Approximate values: calculated results with some random noise added.

Approximate HSE06 puts the highest transition state energy for dopant hopping for sulfur-vacancy-assisted migration of sulfur-site nitrogen in bulk 2H-tungsten disulphide (-1 charge state) at about 3.22 eV.
We consider aluminum-vacancy-assisted migration of aluminum-site scandium in aluminium nitride (-3 charge state), for which the approximate r2SCAN highest transition state energy for dopant hopping is 1.26 eV.
Using approximate HSE06, we find that the highest transition state energy for dopant hopping for sulfur-vacancy-assisted migration of sulfur-site nitrogen in bulk 2H-tungsten disulphide (+1 charge state) is 3.47 eV.
The highest transition state energy for dopant hopping that approximate HSE06 assigns to Se migration by the vacancy mechanism in ZnS (F-43m, zinc-blende, on S's site, paired with a vacancy of S, charge 0) (remark: The r2SCAN search in 64 sites also met a path whose top is at only about 2.9 eV; The lowest form's or the saddle's largest moves, in the smaller cell and then in HSE06, add up to over 0.8 Å, so HSE06's value is less sure) is 2.4 eV.
For In migration by the vacancy mechanism in Pt (Fm-3m, fcc, on Pt's site, paired with a vacancy of Pt), approximate r2SCAN gives the highest transition state energy for dopant hopping as about 0.56 eV.
If you need the highest transition state energy for dopant hopping for magnesium-vacancy-assisted migration of magnesium-site calcium in magnesia (-2 charge state), approximate r2SCAN gives 2.2 eV.
The approximate r2SCAN functional places the highest transition state energy for dopant hopping for titanium-vacancy-assisted migration of titanium-site germanium in anatase titania (-4 charge state) (remark: The r2SCAN search in 96 sites also met a path whose top is at only about 2.0 eV) at about 2.3 eV.
The value we adopt for the approximate r2SCAN highest transition state energy for dopant hopping of boron-vacancy-assisted migration of boron-site gallium in zinc blende boron nitride (-3 charge state) is 0.87 eV.
Approximate HSE06 | oxygen-vacancy-assisted migration of oxygen-site sulfur in bixbyite indium sesquioxide (+2 charge state) | highest transition state energy for dopant hopping | about 2.19 eV
For the highest transition state energy for dopant hopping for aluminum-vacancy-assisted migration of aluminum-site gallium in θ-aluminium oxide (-3 charge state), the approximate HSE06 value is 2.59 eV.
At the approximate r2SCAN level, the highest transition state energy for dopant hopping for titanium-vacancy-assisted migration of titanium-site silicon in hcp titanium is 1.1 eV.
Based on approximate r2SCAN, the highest transition state energy for dopant hopping for carbon-vacancy-assisted migration of carbon-site boron in 3C-carborundum (+1 charge state) is estimated at 4.3 eV.
As for tantalum-vacancy-assisted migration of tantalum-site titanium in bcc tantalum metal, the highest transition state energy for dopant hopping with approximate r2SCAN comes out at 0.1 eV.
Turning to arsenic-vacancy-assisted migration of arsenic-site antimony in ordered zinc blende InGaAs2 (+1 charge state), the approximate r2SCAN highest transition state energy for dopant hopping amounts to 2.6 eV.
